Wherever a method is named below, the value is a machine-learned estimate of what it would give, not a calculation or measurement. Some random noise has been added.

Applied to a layer of Pd(001) on a substrate of MoO2(100) (tugarinovite type) with an amount of S equivalent to 2/3 ML sandwiched between them (remark: this method has passed no lab check, and failed one on pairs that react), ML-estimated r2SCAN+rVV10 gives the relaxed separation energy per unit area as 1.1 J/m^2.
Going by ML-estimated DFT (r2SCAN), the work of separation (relaxed, with the impurity staying on whichever surface gives the lower energy) for a film of AgMg(110) on Si-terminated Ti3SiC2(0001) (312 MAX type) with 13.4 atoms/nm² of H at the interface (remark: not checked against measurements) should be 0.60 J/m^2.
As for the interface between Na(110) and TaN-terminated TaN(0001) (ε-TaN structure) containing an amount of Mg equivalent to 1 ML (remark: this method has passed no lab check, and failed one on pairs that react), the work of adhesion (energy per area to part the interface into relaxed surfaces, leaving the impurity where the energy is lower) with ML-estimated r2SCAN+rVV10 comes out at 1.2 J/m^2.
ML-estimated DFT (r2SCAN) predicts the work of separation (relaxed separated slabs minus the joined interface, per unit area, with the impurity on its preferred side) for Cu(111) bonded to B-terminated ZrB2(0001) (aluminium diboride type) with 3.3e14 atoms/cm² of Cl in between (remark: not checked against measurements) to be 1.8 J/m^2.
According to ML-estimated DFT (r2SCAN), the relaxed work of separation (cost per unit area of detaching the film, with the impurity on the more favourable face) for the In(101)/Hf-terminated SrHfO3(101) (orthorhombic perovskite type) junction incorporating B at an areal density of 12.8 nm^-2 (remark: not checked against measurements) equals 0.84 J/m^2.
System: the K(110)/Hf-terminated HfB2(0001) (aluminium diboride type) interface after the addition of N at 11.8 atoms per nm² (remark: this method has passed no lab check, and failed one on pairs that react); functional: ML-estimated r2SCAN+rVV10; relaxed separation work: 1.1 J/m^2.
Modelling Y(0001) on HfO2(210) (polar orthorhombic hafnia structure) with B at an areal density of 13.1 nm^-2 where the two meet (remark: this method failed a lab check: a work of adhesion's change between two substrates) with ML-estimated r2SCAN+rVV10, one finds that the interfacial work of separation is 1.8 J/m^2.
Based on ML-estimated DFT (r2SCAN), the relaxed work of separation (cost per unit area of detaching the film, with the impurity on the more favourable face) for the interface between In(101) and HfC(001) (rock salt type) containing a sheet density of 1.3e15 Al atoms per cm² (remark: not checked against measurements) is estimated at about 1.1 J/m^2.
For the relaxed separation work of Ni(111) on N-terminated Ta2N(-12-11) (ε-Fe2N type) with a sheet density of 1.3e15 S atoms per cm² trapped beneath the film (remark: this method has passed no lab check, and failed one on pairs that react), ML-estimated r2SCAN+rVV10 yields about 2.5 J/m^2.
The ML-estimated DFT (r2SCAN) interfacial work of separation for an overlayer of Rh(001) on LiNbO3(11-20) (lithium niobate type) with an amount of Cr equivalent to 0.82 ML at the buried interface (remark: not checked against measurements) is 2.0 J/m^2.
The ML-estimated DFT (r2SCAN) value of the separation energy per unit area (after relaxation, impurity kept on the side that minimizes the energy) for a layer of Sn(100) on a substrate of TiN(001) (rock salt type) with S impurities at 1.1e15 cm⁻² sandwiched between them (remark: not checked against measurements) is about 0.8 J/m^2.
The relaxed work of adhesion that ML-estimated r2SCAN+rVV10 assigns to the NiAl(110)/TiB(101) (FeB type) boundary decorated with 10.1 Cl atoms per square nanometre (remark: this method has passed no lab check, and failed one on pairs that react) is 0.52 J/m^2.
Based on ML-estimated r2SCAN+rVV10, the work of separation (relaxed separated slabs minus the joined interface, per unit area, with the impurity on its preferred side) for Sb(0001) on S-terminated Ti2SC(0001) (211 MAX type) with 2.8 atoms of B per square nanometre where the two meet (remark: this method has passed no lab check, and failed one on pairs that react) is estimated at 0.3 J/m^2.
The interfacial work of separation that ML-estimated DFT (r2SCAN) assigns to Sr(001) on Ti-terminated TiB2(0001) (aluminium diboride type) with H at 0.83 monolayer coverage where the two meet (remark: not checked against measurements) is 1.3 J/m^2.
For a system consisting of the NiAl(110)-on-HfSi2(101) (C49 type) interface carrying 2.0e14 atoms/cm² of B (remark: this method has passed no lab check, and failed one on pairs that react), the ML-estimated r2SCAN+rVV10 interfacial work of separation is 2.74 J/m^2.
